Estimates for ideal, clean interfaces

| Formula | Functional | Work of separation W$_{sep}$ [J/m^2] |
|---|---|---|
| Pm-3n W(100) on Cmcm CrB(010) | ML-predicted r2SCAN+rVV10 | 5.9 |